ML-r²SCAN+rVV10 predicts that C2H6O2Y4 [P21/c, monoclinic] has a predicted band gap of 2.79 eV.
ML-HSE06 predicts that Bi4Te3S2O18 [Cc] has an electronic permittivity of 4.15.
ML-r²SCAN+rVV10 with HSE06 band edges predicts that Os(0001) on Si2N2O(010) (sinoite structure) has an electron barrier of 4.31 eV.
ML-r2SCAN gives Ba3Au4 [C2/m] a plasma frequency of 2.92 eV.